{"formula": "K5AgCe2(SO4)6", "sg": "C2/m", "xc": "ML-r2SCAN+U shifted to the HSE06 gap", "direct absorption at 589 nm [per μm]": 0.0}
{"formula": "Zr3CuNiPd2Au", "sg": "Pmmn", "xc": "ML-r²SCAN", "interband ε2 (5 eV)": 10.1}
{"formula": "magnesium germanide (Mg2Ge)", "sg": "Fm-3m, #225", "case": "Co-for-Mg substitution, in the growth that favours it most", "xc": "ML-r2SCAN with HSE06 band edges", "remark": "further charges may be stable", "formation energy with Fermi level at valence band top (charge -1) [eV]": 1.80}
{"formula": "Ga2Ge2O7", "sg": "P41212, #92", "xc": "ML-r2SCAN shifted to the HSE06 gap", "refractive index at 589 nm (along c)": 1.81}
{"formula": "GaPt", "sg": "P4/mmm, #123", "xc": "ML-r²SCAN", "resistivity times mean free path along best axis [×10⁻¹⁶ Ω m²]": 8.8}
{"formula": "mercury(II) metavanadate (HgV2O6)", "sg": "C2/m, #12", "case": "H interstitial", "xc": "ML-HSE", "remark": "further charges may be stable", "transition level below conduction band (+1/0) [eV]": 1.27}
{"formula": "Ce2PuO6", "sg": "P-3m1", "xc": "ML-r²SCAN", "electron density of states mass [m_e]": 13.2}
{"formula": "Th3Co2Sb3Rh", "sg": "I41md, #109", "xc": "ML-r²SCAN", "lowest plasmon [eV]": 15.1}